Learned estimates of DFT results for possibly hypothetical materials.

ML-r2SCAN+rVV10 run on amorphous Si49Al27Y24 oxide (remark: a learned potential made the glass) finished: density = 3.25 g/cm³